According to ML-HSE, Zn2O3H3Br (20-1) (P21/m) (from the bulk band edges) has an ionization potential of 7.8 eV.

According to ML-HSE, Eu3B2O6 (201) (C2/c) (from the bulk band edges) has an ionization potential of 3.0 eV.

At the ML-r2SCAN+rVV10 level, SnAlAsO4 (10-1) (P21/c) (from the bulk band edges) shows an ionization potential of 5.5 eV.

At the ML-r²SCAN level, the (01-1) surface of ScGaBAs6N (P1) (from the bulk band edges) shows an ionization potential of 5.0 eV.

According to ML-r²SCAN, SnIn2O5 (110) (Cc) (from the bulk band edges) has an ionization potential of 6.9 eV.

According to ML-r2SCAN+rVV10, the (100) surface of LaPSe3S (P-4m2) (from the bulk band edges) has an ionization potential of 5.8 eV.

At the ML-r²SCAN level, PdNiTi2Ge2 (011) (Pm) (from the bulk band edges) shows an ionization potential of 4.4 eV.

At the ML-r2SCAN+rVV10 level, BeMgI4 (011) (I222) (from the bulk band edges) shows an ionization potential of 6.9 eV.

According to ML-HSE, Sc2BaSe4 (130) (Cmcm) (from the bulk band edges) has an ionization potential of 4.9 eV.

At the ML-HSE level, Mn4SiSe2 (100) (I4/mmm) (from the bulk band edges) shows an ionization potential of 5.4 eV.

According to ML-r2SCAN+rVV10, Li8As2Se (110) (Immm) (from the bulk band edges) has an ionization potential of 3.2 eV.

At the ML-HSE level, ZrRa2S4 (001) (I4/mmm) (from the bulk band edges) shows an ionization potential of 4.8 eV.

At the ML-r²SCAN level, the (001) surface of K2Be3Se4 (I4mm) (from the bulk band edges) shows an ionization potential of 2.8 eV.

According to ML-r²SCAN, BiYO2Te (131) (Cmc21) (from the bulk band edges) has an ionization potential of 4.7 eV.

At the ML-r²SCAN level, the (010) surface of ScF3 (Cmcm) (from the bulk band edges) shows an ionization potential of 10.8 eV.

According to ML-r²SCAN, VPtKS4 (100) (P42/mnm) (from the bulk band edges) has an ionization potential of 5.4 eV.